Estimated by a model fitted to DFT

surrogate r2SCAN+rVV10 predicts that a trivanadium silicide (110) [Pm-3n]/Nb3S4(10-10) [P63/m] junction has a work of separation of 3.28 J/m².

surrogate r2SCAN+rVV10 predicts that Fm-3m HoTe(100) on P4/mbm Mo3B2(100) has a work of separation of 2.58 J/m².